Machine-learning estimates, not calculations

When Fm-3m Co2FeSi(111) on Ccce AuSn4(001) is calculated with ML-predicted r²SCAN+rVV10, the interface separation energy is 2.83 J m-2.